Values estimated by a neural network (not simulated directly):

compound	symmetry	case	theory	specific surface energy [J/m2]
CsTeS3	#14	(10-1) surface	ML-r2SCAN+rVV10	0.2
CePdZn2	Cmcm	(100) surface	ML-r2SCAN meta-GGA	1.3
B2 PdIn	-	(211) surface	ML-DFT (PBEsol)	1.1
TaNi4Pb	P4/nmm	(001) surface	ML-r2SCAN meta-GGA	0.1
BiScNbO6	#102	(100) surface	ML-r2SCAN meta-GGA	0.7
MnFeSi	#156	(10-10) surface	ML-r2SCAN+rVV10	2.6
FeIrAl2	Fm-3m	(111) surface	ML-r2SCAN meta-GGA	2.1
Li6LaAs3	#157	(10-10) surface	ML-r2SCAN meta-GGA	0.6
BaIrPdIn2	P4/nmm	(101) surface	ML-r2SCAN meta-GGA	0.9
Hf2CN	#194	(11-28) surface	ML-r2SCAN meta-GGA	2.3
Cs2BaCdI6	#14	(001) surface	ML-r2SCAN+rVV10	0.2
Rh3Zn4	#62	(100) surface	ML-r2SCAN meta-GGA	1.6